Compound & Space group & Case & Theory & Remark & Result \\
\hline
stack of two YOCl monolayers & - & - & ML-r2SCAN+rVV10 & this method failed a lab check & work of separation 0.266 J/m² \\
HfSiS/1L SnS contact & - & - & ML-r2SCAN+rVV10 & - & unrelaxed work of separation 0.35 J/m² \\
monoclinic ScGa$_{2}$Br$_{5}$ & C2/c, No. 15 & - & ML-r2SCAN+rVV10 & - & mean electron effective mass 1.86 m_e \\
K4CaSb4Mo2O20 & Pbcm & Ca and Sb on each other's sites, charge: 0 & ML-DFT (r2SCAN) & - & energy to exchange two nearby atoms 2.72 eV \\